Output of a DFT surrogate for materials that may not exist (not simulated directly)

Within ML-HSE06, Np2CeLi3N6 [C2/m, no. 12] is found to have an estimated bandgap energy of 1.87 eV.
CrCoCuF6 [P-1, no. 2] was studied in ML-HSE06, where its estimated bandgap energy equals 1.80 eV.